Properties predicted by machine learning for possibly hypothetical materials.

Task: estimate the ML-DFT-r2SCAN result for TaGa₂O₃ [No. 11].
Answer: formation energy per atom -1.99 eV atom⁻¹

Q: What does ML-HSE06 + spin-orbit coupling give for GaAs0.375Sb0.625/Zn0.5625Cd0.1875Mg0.25Se on InP(001) (remark: this method failed a lab check)?
A: The VBO (GaAs₀.₃₇₅Sb₀.₆₂₅ relative to Zn₀.₅₆₂₅Cd₀.₁₈₇₅Mg₀.₂₅Se) is 1.59 eV.

Task: estimate the ML-r²SCAN+rVV10 result for amorphous Al70Si30 oxynitride with 45% N (remark: a learned potential made the glass).
Answer: Young's modulus (Y) 187 GPa

Q: What does ML-r²SCAN+rVV10 with HSE06 band edges give for a fcc Cu (110)/rhombohedral Ba₂PCl (10-14) Schottky contact (remark: this method failed a lab check)?
A: The electron injection barrier is 0.34 eV.

Task: estimate the ML-r²SCAN with HSE06 band edges result for an oxygen vacancy (V(O)) in LuSb₅O₁₂ [No. 166] (at the chemical potential limit most favorable to the defect) (remark: further charges may be stable).
Answer: formation energy with the Fermi level at midgap 1.35 eV

Q: What does ML-r²SCAN, quasi-harmonic to first order give for Np18GaSi2Se12 [I-43m]?
A: The direction-averaged linear expansion coefficient αL(300 K) computed with the r2SCAN functional is 11.8 ppm/K.

Task: estimate the ML-r²SCAN+rVV10 result for monolayer h-BN on Sn(100).
Answer: work per unit area to rigidly separate the interface 0.30 J m-2

Task: estimate the ML-r²SCAN+rVV10 result for C₉H₂₁AuBr₅P [No. 9].
Answer: effective mass (holes) 7.7 m0

Q: What does ML-DFT-r2SCAN give for a neutral strontium vacancy (V(Sr)) in Y₂SrO₄ [No. 62] (in the strontium-rich limit)?
A: The E_f is 8.51 eV.

Q: What does ML-DFT-r2SCAN give for FeGdSi₃ [No. 107]?
A: The bulk modulus B is 122 GPa.

Task: estimate the ML-DFT-r2SCAN result for GeSe(201) [No. 198].
Answer: surface energy per unit area 0.21 J m-2

Task: estimate the ML-r²SCAN+rVV10 result for Fm-3m LaN(100) on F-43m BN(100) (remark: this method failed a lab check).
Answer: interfacial work of separation 2.51 J m-2

Task: estimate the ML-r²SCAN+D4 result for InSb₂₄As₇S₄₈ [No. 8].
Answer: estimated bandgap energy 1.37 eV

Q: What does ML-DFT-r2SCAN give for NbAc₂NaO₆ [No. 14]?
A: The low-frequency dielectric constant is 28.9.

Task: estimate the ML-r²SCAN+rVV10 with HSE06 band edges result for tetragonal GeO₂ (100) on a rhombohedral RbYS₂ (11-20) substrate, lattice match 2.
Answer: VBO (GeO₂ relative to RbYS₂) -2.30 eV

Task: estimate the ML-DFT-HSE06 result for SnZnMgO₃ [No. 18].
Answer: electronic dielectric constant 4.35

Q: What does ML-DFT-r2SCAN give for the interface between Os₃Ti and HfO₂ (remark: a learned potential made the glass)?
A: The unrelaxed Wad is 3.09 J m-2.

Q: What does ML-DFT-r2SCAN give for NiCrCaAs₂(116) [No. 119]?
A: The electron work function is 3.99 eV.

Task: estimate the ML-DFT-r2SCAN result for Cd₃SeS₂ [No. 75].
Answer: mean κ_lat at 300 K with no phonon–isotope scattering (r2SCAN phonon BTE) 5.9 W m-1 K-1

Task: estimate the ML model of a dielectric-dependent hybrid + spin-orbit coupling result for the KSb₀.₅Ta₀.₅O₃/LaLu₀.₅Al₀.₅O₃ interface grown on Ca₀.₅Pb₀.₅HfO₃(001) (remark: this method failed a lab check).
Answer: VBO (KTa₀.₅Sb₀.₅O₃ relative to LaAl₀.₅Lu₀.₅O₃) -0.55 eV

Q: What does ML-DFT-HSE06 give for Ta₂Ca₂O₇ [No. 36]?
A: The estimated bandgap energy is 4.83 eV.

Task: estimate the ML-HSEsol result for ZrLuBa₂HO₅ [No. 2].
Answer: estimated bandgap energy 4.70 eV

Q: What does ML-r²SCAN+rVV10 with HSE06 band edges give for a tellurium interstitial (Teᵢ) in InAgTe₂ [No. 122] (at the chemical potential limit most favorable to the defect) (remark: further charges may be stable)?
A: The formation energy with the Fermi level at midgap is 1.64 eV.

Task: estimate the ML-r²SCAN+D3 result for glassy Ge–Sb–Te–Se (14 at.% Ge, 8 at.% Sb, 47 at.% Te and 31 at.% Se) (remark: a learned potential made the glass).
Answer: estimated band gap (tail states excluded) 1.14 eV

Task: estimate the ML-DFT-r2SCAN result for a neutral oxygen vacancy (V(O)) in ZrCaO₃ [No. 2] (in the oxygen-rich limit).
Answer: E_f 6.72 eV

Task: estimate the ML-DFT-r2SCAN result for ScCaO [P-3m1].
Answer: formation energy per atom -2.03 eV atom⁻¹

Task: estimate the ML-r²SCAN+rVV10 result for Ra₃Ba₃As₂N₂(11-20) [No. 194].
Answer: surface energy per unit area 0.61 J m-2

Q: What does ML-DFT-r2SCAN give for Ni₂CoLa₂ [No. 71]?
A: The bulk modulus B is 75 GPa.

Task: estimate the ML-DFT-HSE06 result for LuRb₄SbCl₁₂ [No. 123].
Answer: electronic dielectric constant 2.83

Task: estimate the ML-DFT-HSE06 result for C₃₈H₈F₂₀Mo₂Ag₂O₈ [No. 2].
Answer: estimated bandgap energy 2.28 eV

Q: What does ML-r²SCAN+rVV10 give for amorphous B56P33Sc11 oxide (remark: a learned potential made the glass)?
A: The Young's modulus (Y) is 47.3 GPa.

Q: What does ML-DFT-HSE06 give for iodine at the sulfur position (I(S)) in SnRhS [No. 14] (remark: further charges may be stable)?
A: The transition level ε(+/0) measured from the VBM is 0.46 eV.